Formula	Space group	System	Theory	Remark	Formation energy with Fermi level in mid gap [eV]
Ba3SnS4	R3m	Ba on S's site, in the growth that favours it most	ML-r²SCAN+rVV10 with HSE06 band edges	further charges may be stable	3.4
Te3SeO8	P-1	Cl_O defect, optimal growth conditions for forming the defect	ML-r²SCAN+rVV10 with HSE06 band edges	further charges may be stable	1.6